Machine-learning estimates, not calculations

Crystal; Method; Remark; Work of separation [J/m²]
rhodium(111) (Fm-3m) on a Pd4Se(100) (P-421c) substrate; ML-predicted r²SCAN+rVV10; -; 3.6
aluminum(111)/tungsten dioxide (100) interface; ML-predicted r²SCAN+rVV10; this method has passed no lab check, and failed one on pairs that react; 1.7
C2/c Nb2O5(100) on F-43m ZnSe(110); ML-predicted r²SCAN+rVV10; -; 0.5
niobium diboride (0001) (P6/mmm) on an AgScO2(11-20) (R-3m) substrate; ML-predicted r²SCAN+rVV10; this method failed a lab check: work of separation; 3
SrSn2As2(0001) (R-3m) on a thorium mononitride (111) (Fm-3m) substrate; ML-predicted r²SCAN+rVV10; -; 1.3
YPt2(110) (Fd-3m) on a Ti2AlC(0001) (P63/mmc) substrate; ML-predicted r²SCAN+rVV10; -; 4.3
silver gallium telluride (110) (I-42d) on a RbHoSe2(10-14) (R-3m) substrate; ML-predicted r²SCAN+rVV10; -; 0.4
Mo(110) on YAlO3(010) (orthorhombic perovskite structure); ML-predicted r²SCAN+rVV10; this method failed a lab check: a work of adhesion's change between two substrates; 2.8
sodium(110)/magnesium silicon nitride (100) interface; ML-predicted r²SCAN+rVV10; this method failed its lab check; 1.1
Pm-3m CuAu3(111) on P4/mmm BaNb7O9(001); ML-predicted r²SCAN+rVV10; -; 1.2
tungsten(111) (Im-3m) on a zirconium triselenide (101) (P21/m) substrate; ML-predicted r²SCAN+rVV10; this method failed a lab check: work of separation; 2.6
Pm-3m NbIr3(110) on Cmcm AgCuS(010); ML-predicted r²SCAN+rVV10; this method failed a lab check: work of separation; 3.2
niobium-germanium(111) (Pm-3n) on a rhenium(0001) (P63/mmc) substrate; ML-predicted r²SCAN+rVV10; -; 4.2
Pnma Nb2C(201) on P63/mmc Ti2AlN(0001); ML-predicted r²SCAN+rVV10; -; 4.6
sodium chloride (100) (Fm-3m) on a scandium phosphate (110) (I41/amd) substrate; ML-predicted r²SCAN+rVV10; -; 0.3
Pm-3m NbIr3(110) on Fm-3m Ir(100); ML-predicted r²SCAN+rVV10; -; 6